Machine-learning estimates for real and hypothetical materials

lead gallium fluoride (Pb$_{5}$Ga$_{3}$F$_{19}$) (I4cm) / ML-DFT (r2SCAN) / formation energy -2.72 eV per atom
Fe(110) on Li$_{2}$CO$_{3}$(001) / ML-r²SCAN+rVV10 (remark: this method failed a lab check) / work of separation 0.48 J/m²
molybdenum tantalum vanadium oxide (Mo$_{2}$Ta$_{3}$V$_{3}$O$_{16}$) (P1) / ML-r²SCAN, with HSE06's ε∞ / static dielectric constant 24.6
GeSe$_{3}$Ti (Pnma) / ML-r²SCAN+rVV10 / hole mass 0.72 m_e
amorphous Ga5Si8Se79Te8 / an ML model of a learned potential / density 4.09 g/cm³
amorphous Co–Zr–B–P (72 at.% Co, 11 at.% Zr, 14 at.% B and 3 at.% P) / ML-DFT (r2SCAN) (remark: a learned potential made the glass) / formation energy -0.08 eV/atom
sodium zinc fluoride (Na$_{3}$Zn$_{2}$F$_{7}$) (I4/mmm), (001) slab, from the bulk band edges / ML-hybrid DFT (HSE06) / ionization potential 7.41 eV
MgCd3S4 (P-4m2) / ML-DFT (r2SCAN) / formation energy -1.01 eV per atom
Bi(01$\bar{1}$2)/single-layer α-In$_{2}$Se$_{3}$ (tetrahedral In down) junction / ML-r²SCAN+rVV10 with HSE06 band edges (remark: this method failed a lab check) / electron barrier 0.29 eV
Eu$_{5}$Ge$_{6}$O$_{35}$Si$_{4}$Y$_{5}$ (Cm) / ML-DFT (r2SCAN) / static dielectric constant 13.3
ordered InAs$_{0.5}$P$_{0.5}$ (R3m), As vacancy / ML-r²SCAN with HSE06 band edges (remark: further charges may be stable) / transition level above valence band (0/-1) 0.76 eV
mercury beryllium oxide (HgBe$_{6}$O$_{7}$) (P6$_{3}$) / ML-r²SCAN+rVV10 / formation energy -2.55 eV per atom